Estimated by a model fitted to DFT

The nearest-neighbour pair of substitutional Ge on the Zr site and F at an interstitial site in Hf0.5Zr0.5O2 in hafnia's polar orthorhombic form, with Hf and Zr in alternate (001) planes was studied in ML-predicted HSE06 (remark: shallow levels aren't counted), where its transition level for 0/-1 relative to the VBM equals 1.3 eV.
Within estimated HSE06, one Ba atom in place of a host Hf atom and the O-on-Hf substitution on neighbouring sites in monoclinic HfO2 (remark: shallow levels aren't counted) is found to have a thermodynamic charge transition level (-3/-4) from the valence band of 3.81 eV.
Within ML-HSE06, Br on O's site next to C on Ge's site in quartz-type GeO2 (remark: shallow levels aren't counted) is found to have a ε(+2/+1) above the valence band maximum of 0.11 eV.
Within estimated HSE06, a nearest-neighbor pair of a Fe interstitial and Li in place of one Zr atom in monoclinic ZrO2 (remark: shallow levels aren't counted) is found to have a transition level above valence band (+2/0) of 1.04 eV.
A complex of a vacancy on the N site and an extra, interstitial Cl atom in bulk hexagonal BN was studied in ML-HSE06 (remark: shallow levels aren't counted), where its thermodynamic 0/-1 level above the valence band equals 4.92 eV.
Within ML-HSE06, Fe replacing a C atom paired with a Fe_i interstitial in C (space group Fd-3m) (remark: shallow levels aren't counted) is found to have a transition level above valence band (+2/+1) of 0.71 eV.
The Hf_Ga substitutional defect immediately neighbouring an interstitial Be atom in wurtzite GaN was studied in ML-predicted HSE06 (remark: shallow levels aren't counted), where its +3/+1 ionization level above the VBM equals 2.84 eV.
Within ML-HSE06, the Te_Si-Ni_i complex in 4H-SiC (space group P63mc) (remark: shallow levels aren't counted) is found to have a +1/0 level, VBM-referenced of 2.37 eV.
A nearest-neighbor pair of a Zr atom occupying a Zn site and Sn at a Zn site in zinc-blende ZnTe was studied in ML-estimated HSE06 (remark: shallow levels aren't counted), where its E(+4/+2) − E_VBM equals 0.32 eV.
N on Al's site next to W on Al's site in wurtzite AlN was studied in ML-HSE06 (remark: shallow levels aren't counted), where its transition level for +2/+1 relative to the VBM equals 2.04 eV.
Within ML-predicted HSE06, Zn substituting for Ge beside Cu on the Ge site in zinc-blende SiGe (an ordered alloy) (remark: shallow levels aren't counted) is found to have a ε(-2/-3) referenced to the valence band edge of 0.68 eV.
Within ML-estimated HSE06, a C atom occupying an O site next to Hf at a Be site in α-BeO (remark: shallow levels aren't counted) is found to have a ε(+5/+4) referenced to the valence band edge of 0.65 eV.
Within estimated HSE06, an O atom at an interstitial site beside La replacing a Ga atom in β-Ga2O3 (remark: shallow levels aren't counted) is found to have a position of the 0/-2 level above the VBM of 3.03 eV.
Hf on Al's site next to Zn on Al's site in θ-Al2O3 was studied in surrogate HSE06 (remark: shallow levels aren't counted), where its E(0/-1) − E_VBM equals 6.12 eV.
The 1NN complex of Zr at a site normally held by Zn with W at a site normally held by Ga in crystalline InGaZnO4, with Ga and Zn ordered in rows was studied in ML-estimated HSE06 (remark: shallow levels aren't counted), where its energy of the +3/+2 transition above the valence band top equals 2.81 eV.
A complex of an interstitial O atom and Al at a site normally held by Si at nearest-neighbour separation in beta-Si3N4 (space group P63/m) was studied in surrogate HSE06 (remark: shallow levels aren't counted), where its ε(+1/0) above the valence band maximum equals 0.15 eV.
A nearest-neighbor pair of Te in place of one S atom and a La atom occupying a Mo site in 2H-MoS2 (space group P63/mmc) was studied in ML-predicted HSE06 (remark: shallow levels aren't counted), where its transition level above valence band (+1/0) equals 0.2 eV.
Within surrogate HSE06, beryllium on the gallium site paired with a Cl_As substitution in zinc-blende GaAs (space group F-43m) (remark: shallow levels aren't counted) is found to have a ε(+1/-1) above the valence band maximum of 1.21 eV.
Within estimated HSE06, Pt replacing a Si atom next to a Co_i interstitial in silicon (remark: shallow levels aren't counted) is found to have a transition level above valence band (0/-1) of 0.86 eV.
A single N atom replacing O adjacent to the V_Si defect in alpha-quartz SiO2 (space group P3221) was studied in ML-HSE06 (remark: shallow levels aren't counted), where its energy of the 0/-1 transition above the valence band top equals 3.77 eV.
Within ML-estimated HSE06, C on O's site next to interstitial Cl in wurtzite ZnO (remark: shallow levels aren't counted) is found to have a E(+2/+1) − E_VBM of 0.55 eV.
Within ML-predicted HSE06, one Nb atom in place of a host In atom and the Mn_i defect side by side in zinc-blende InP (remark: shallow levels aren't counted) is found to have a ε(+3/+2) − E_V of 0.17 eV.
A complex of substitutional Cl on the O sublattice and Ge on the Y site in bixbyite Y2O3 was studied in estimated HSE06 (remark: shallow levels aren't counted), where its transition level above valence band (-2/-3) equals 5.45 eV.
Within ML-estimated HSE06, a N_O substitution next to Sc replacing a Si atom in orthorhombic Si2N2O (remark: shallow levels aren't counted) is found to have a transition level for +3/+2 relative to the VBM of 0.29 eV.
Li on Al's site next to interstitial Fe in zinc-blende AlAs (space group F-43m) was studied in ML-estimated HSE06 (remark: shallow levels aren't counted), where its position of the +1/0 level above the VBM equals 0.08 eV.
Al on W's site next to interstitial Li in bulk 2H-WSe2 was studied in ML-HSE06 (remark: shallow levels aren't counted), where its position of the 0/-1 level above the VBM equals 0.19 eV.
The Ti_Zr-V_Zr pair in zircon, ZrSiO4 was studied in ML-predicted HSE06 (remark: shallow levels aren't counted), where its ε(0/-2) referenced to the valence band edge equals 1.58 eV.
Within ML-estimated HSE06, the Ba_Sc-V_Sc complex in bixbyite Sc2O3 (remark: shallow levels aren't counted) is found to have a position of the -3/-4 level above the VBM of 2.38 eV.
Within ML-HSE06, the Cl_O substitutional defect next to one C atom in place of a host O atom in cuprite (Cu2O) (remark: shallow levels aren't counted) is found to have a transition level above valence band (0/-1) of 1.35 eV.
Se on O's site next to Si on La's site in hexagonal La2O3 was studied in ML-HSE06 (remark: shallow levels aren't counted), where its transition level above valence band (+3/+1) equals 1.64 eV.